However they are worded, all statements below give machine-learned estimates of the named method's results, not calculations or measurements. Some random noise has been added.

The estimated r²SCAN prediction for the dopant segregation energy of substitutional In at the Si (001) face beneath a layer of Zr0.9Al0.1O1.95 (remark: an idealized interface; a learned potential made the glass) is about 0.0 eV.
The estimated HSE data give the pairing energy for neutral defects (positive = bound) for Cl_Si–Cd_Si in silicon (Si) as about 2.66 eV.
Estimated r²SCAN | the Be-on-Ge substitution at the plane of contact between La and Ge (001) (remark: an idealized interface) | bulk-to-interface segregation energy | -1.7 eV
The estimated HSE functional places the binding energy (> 0 is attractive) for neutral pair from neutral constituents for the N_i-Ta_Ge associate in α-germanium at 3.2 eV.
The predicted segregation energy (best interface site versus semiconductor bulk, negative values favour pile-up) for one B atom in place of a host Si atom at the plane of contact between TiSi and SiGe (110) (remark: an idealized interface), using estimated r²SCAN, is about -1.6 eV.
For reference, the estimated r²SCAN relaxed film-substrate work of separation for the AgMg (110)/MoB2 (10-14) junction incorporating 8.6e14 P atoms per square centimetre (remark: not checked against measurements) is 1.3 J m⁻².
Modelling Cd on Si's site next to interstitial Mn in zinc-blende SiGe (F-43m, an ordered alloy) with estimated HSE, one finds that the binding energy of the complex (energy cost of separating the pair) for neutral defects is 1.7 eV.
Estimated r²SCAN predicts the relaxed work of separation (impurity left on the energetically preferred surface) for Ir (111)/tetragonal zirconia-structured HfO2 (101) with 6.7 atoms/nm² of Cl between film and substrate (remark: not checked against measurements) to be 0.1 J m⁻².
We report the estimated HSE pair binding energy (isolated defects minus complex) for neutral pair from neutral constituents for a complex of oxygen-site silicon and an interstitial carbon atom (Si_O–C_i) in o-hafnium oxide (Pca21, orthorhombic) as about 2.14 eV.
In the estimated r²SCAN description of Al at a site normally held by Si at an interface site in the Pd5B2/Si (001) stack (remark: an idealized interface), the bulk-to-interface segregation energy is -1.7 eV.
Estimated r²SCAN predicts the separation energy per unit area (after relaxation, impurity kept on the side that minimizes the energy) for Mo (110) on TaN-terminated Ta2N (11-21) with Cl at 0.75 monolayer coverage where the two meet (remark: not checked against measurements) to be 0.94 J m⁻².
With the estimated HSE functional, the interstitial trapping energy (energy before capture minus energy after, neutral charge states throughout) for diamond-cubic germanium (Fd-3m) containing a single Pt interstitial attached to the SiV complex works out to 4.4 eV.
